Estimated by a model fitted to DFT

estimated HSE run on 4H-CSi, Si-site B complexed with vanadium at an interstitial site (remark: shallow levels aren't counted) finished: (0/1+) donor level above the valence band = 2.02 eV
ML-predicted HSE06 run on HfZrO4 (space group Pc), Mg substituting for Hf paired with a Cr interstitial, an ordered alloy (remark: shallow levels aren't counted) finished: (+1/0) level measured from the valence band maximum = 2.73 eV
surrogate HSE06 run on m-HfO2, Ca_Hf-Se_O complex (remark: shallow levels aren't counted) finished: transition level for +2/0 relative to the VBM = 1.81 eV
ML-r2SCAN run on ZrO2, Mn(i) [0], monoclinic finished: diffusion barrier = 2.51 eV